Rough figures, taken from calculations and perturbed at random.

The approximate PBE0 data give the double donor level (2+/+) above E_v for W incorporated on the Hf sublattice in ordered Hf₀.₅Zr₀.₅O₂ (No. 7, long-range-ordered alloy) as 3.27 eV.
This section concerns the complex formed by N incorporated on the O sublattice and N incorporated on the O sublattice in ZrSiO₄ (zirconium(IV) silicate) (No. 141), whose transition level (0/2-) above E_v in approximate DFT-HSE06 is 3.15 eV.
For a vacancy of Si next to interstitial H in diamond cubic Si (Fd-3m), approximate DFT-HSE06 gives the donor level (+/0) above E_v as -0.32 eV.
This section concerns the complex formed by Zr incorporated on the Ga sublattice and N incorporated on the O sublattice in monoclinic gallium sesquioxide, whose donor level (+/0) above E_v in approximate PBE0 is 1.95 eV.
For reference, the approximate DFT-r2SCAN double donor level (2+/+) above E_v for the complex formed by a vacancy on the O sublattice and Si incorporated on the Al sublattice in rhombohedral perovskite lanthanum aluminium oxide is about 3.03 eV.
Approximate DFT-HSE06 transition level (8+/6+) above E_v for the complex formed by a vacancy on the O sublattice and C incorporated on the O sublattice in ordered Hf₀.₅Zr₀.₅O₂ (No. 7, long-range-ordered alloy) (remark: the host may rearrange around C_O–v_O(+8); C_O–v_O(+8) may not be converged; the host may rearrange around C_O–v_O(+6); C_O–v_O(+6) may not be converged): 2.9 eV.
In the approximate PBE0 description of Sr on Hf's site next to interstitial Cu in monoclinic HfO2 (P21/c), the donor level (+/0) above E_v is about 1.15 eV.
Within the approximate DFT-r2SCAN approximation, the triple acceptor level (2-/3-) above E_v for the complex formed by H at an interstitial site and a vacancy on the O sublattice in sinoite (disilicon dinitride oxide) (remark: the host may rearrange around v_O–H_i(-3); at or just beyond a band edge in HSE06) takes the value 6.2 eV.
The approximate DFT-HSE06 result for the donor level (+/0) above E_v of the complex formed by La incorporated on the Hf sublattice and Al incorporated on the Zr sublattice in ordered Hf₀.₅Zr₀.₅O₂ (No. 7, long-range-ordered alloy) (remark: the host may rearrange around Al_Zr–La_Hf(+1); the host may rearrange around Al_Zr–La_Hf(0)) is about 0.44 eV.
The value we adopt for the approximate PBE0 double acceptor level (-/2-) above E_v of Li on Zn's site next to N on O's site in wurtzite ZnO (P63mc) (remark: at or just beyond a band edge in HSE06) is 3.54 eV.
Note on Sr on Hf's site next to Sr on Hf's site in HfZrO4 (Pc, an ordered alloy) (remark: the host may rearrange around Sr_Hf–Sr_Hf(0)): transition level (0/2-) above E_v with approximate PBE0 is about 2.11 eV.
Evaluating the acceptor level (0/-) above E_v for the O–vacancy pair in C (carbon) (No. 227) with approximate DFT-HSE06 gives 3.13 eV.
The entry for F on O's site next to a vacancy of Hf in HfSiO4 (I41/amd) (remark: the host may rearrange around F_O–v_Hf(+1)) records the approximate DFT-r2SCAN transition level (+/-) above E_v as about 1.15 eV.
The short answer is that the approximate DFT-r2SCAN double donor level (2+/+) above E_v for the complex formed by a vacancy on the Mg sublattice and Ti incorporated on the Mg sublattice in MgO (magnesium monoxide) (No. 225) is about 0.01 eV.
The transition level (2+/0) above E_v for the complex formed by H at an interstitial site and La incorporated on the Ca sublattice in fluorite calcium difluoride (remark: La_Ca–H_i(+2) is lower with its parts further apart), according to approximate DFT-HSE06, is 4.4 eV.
Turning to the complex formed by Ta incorporated on the Hf sublattice and Si incorporated on the Hf sublattice in baddeleyite-type hafnium(IV) oxide (remark: some electrons of Si_Hf–Ta_Hf(-2) may be the host's own; some electrons of Si_Hf–Ta_Hf(-3) may be the host's own), the approximate DFT-r2SCAN triple acceptor level (2-/3-) above E_v amounts to about 5.10 eV.
